At the ML-DFT (r2SCAN) level, Sr$_{3}$YSc$_{2}$Rh$_{12}$ (Pmma, no. 51) shows an imaginary part of the interband dielectric function at 1.25 eV of 45.1.
According to ML-r²SCAN+rVV10, LiTlTcCl$_{6}$ (P-31c, no. 163) has a hole effective mass m$_{h}$* in the (001) plane of 2.10 m_0.
At the ML-r²SCAN with HSE06 band edges level, $\mathrm{Si_{V}}$ in BVO$_{4}$ (P-1, no. 2) (Δμ at the growth limit of lowest defect ΔH$_{f}$) (remark: further charges may be stable) shows a formation energy in the +1 charge state with the Fermi level at the valence band maximum of 1.48 eV.
According to ML-r²SCAN with spin–orbit coupling, Y4Cd4Cu4BiP7 (P-1) has a spin splitting ΔE$_{VB}$ of 0.00 meV.
At the ML-r²SCAN+rVV10 level, Y$_{6}$V$_{2}$TeS$_{3}$ (C2/m, no. 12) shows a width of the hyperbolic region of 0.000 eV.
At the ML-r²SCAN+rVV10 level, Tl$_{2}$HfS$_{3}$ (P2$_{1}$/m, no. 11) (300 K) shows a median speed of heat-carrying phonons of 1.40 km s⁻¹.
At the ML-DFT (r2SCAN) level, Nb$_{12}$Rh$_{3}$Ta (Pmmm, no. 47) shows a crystal density of 9.7 g/cc.
At the ML-r²SCAN shifted to the HSE06 gap level, Ca2AlNbO6 (P1) shows a birefringence at 589 nm of 0.032.
At the ML-DFT (r2SCAN) level, Cu$_{8}$ZnAl$_{4}$ (Pmm2, no. 25) shows a 633 nm reflectance of 67.1 %.
According to ML-r²SCAN shifted to the HSE06 gap, Ca$_{3}$Zn$_{3}$As$_{3}$C$_{2}$Cl$_{4}$F$_{7}$ (P-1, no. 2) has an optical anisotropy Δn in the long-wavelength limit of 0.260.
At the ML-r²SCAN+rVV10 level, Pt3Sn(111) on GeO2(110) (rutile structure) (remark: this method failed a lab check) shows a contact angle (CA) of 115 °.
At the ML-DFT (r2SCAN) level, HfPd$_{2}$Mg (P4/mmm, no. 123) shows an unscreened Drude plasma frequency ħω_p of 6.00 eV.
According to ML-r²SCAN+rVV10, against HSE06's band edges, Te on S's site in BiS2 (C2/m) has a depth ΔE of the deepest defect level from the closer of E$_{c}$ and E$_{v}$ of 0.466 eV.
According to ML-r²SCAN+rVV10, I4/mcm Co2B(101) on R-3m As(0001) has a d$_{min}$ (film–substrate) of 2.21 Å.
According to ML-DFT (r2SCAN), TiPdAs$_{2}$ (Pnma, no. 62) has an imaginary part of the interband dielectric function at 1.25 eV of 28.1.
According to ML-r²SCAN+rVV10, Nb2Zn3As4F36 (Pm) (at 300 K) has a cutoff frequency for 50% of the phonon heat transport of 33.3 cm^-1.
According to ML-DFT (r2SCAN), Ti$_{4}$Pt$_{5}$Cu (P2$_{1}$, no. 4) has a transport spin polarization of 2 %.
At the ML-DFT (r2SCAN) level, La$_{8}$CuGa$_{2}$ (C2/m, no. 12) shows a CIELAB lightness of 84.6.
According to ML-DFT (r2SCAN), GdPt$_{4}$Mg (F-43m, no. 216) has a FM stabilisation energy against the most favourable competing order of 2 meV per magnetic atom.
At the ML-r²SCAN+rVV10 and r²SCAN level, rubidium hexabromotitanate(IV) (Rb$_{2}$TiBr$_{6}$) (Fm-3m, no. 225) shows a Fröhlich electron-phonon coupling parameter for holes of 4.5.
According to ML-r²SCAN+rVV10, Ca2MgSb2 (Cmc21) (at 300 K) has a heat-capacity-weighted anharmonic linewidth-to-frequency ratio in percent of 2.52.
According to ML-PBE0, of the electrons alone, at long wavelengths, RaCaDy$_{4}$O$_{8}$ (Pmc2$_{1}$, no. 26) has an index of refraction of 1.93.
At the ML-DFT (r2SCAN) level, LaAu$_{2}$Sn$_{2}$ (P4/nmm, no. 129) shows a ρλ along the most favorable axis of 17.1 ×10⁻¹⁶ Ω m².
According to ML-r²SCAN shifted to the HSE06 gap, RbLa$_{2}$Ag$_{3}$Se$_{5}$ (Cmcm, no. 63) has a RI at 589 nm (along c) of 3.00.
At the ML-r²SCAN+rVV10 level, Li2MgCl4 (Imma) shows a C$_{12}$ of 20 GPa.
According to ML-r²SCAN+rVV10 with HSE06 band edges, $\mathrm{F_{Se}}$ in TbInSnSe$_{3}$S$_{2}$ (P-1, no. 2) (Δμ at the growth limit of lowest defect ΔH$_{f}$) (remark: further charges may be stable) has a formation energy in the +1 charge state with the Fermi level at the valence band maximum of -0.06 eV.
According to ML-r²SCAN+U+rVV10, the (001) surface of InTiSnCl6 (C2) has a directionally averaged tensile surface stress of 0.10 N/m.
At the ML-DFT (r2SCAN) level, Sc$_{4}$InNi$_{3}$ (P6$_{3}$/mmc, no. 194) shows an rms band velocity at the Fermi level of 3.53 ×10⁵ m/s.
According to ML-DFT (r2SCAN), ThVB$_{2}$ (Pnma, no. 62) has a R at the reflectance dip of 47.6 %.
According to ML-DFT (r2SCAN), HfPd$_{2}$Ir$_{5}$ (Fmmm, no. 69) has a quasi-static Q$_{LSPR}$ (−ε$_{1}$/ε$_{2}$) at 633 nm of 0.40.
At the ML-DFT (r2SCAN) level, Sr$_{4}$TiIrO$_{8}$ (Cmmm, no. 65) shows an estimated volume deformation potential of the minimum direct band gap of 0.84 eV.
At the ML-DFT (r2SCAN) level, BiMgO2F (P4mm) shows an estimated volume deformation potential of the minimum direct band gap of 0.31 eV.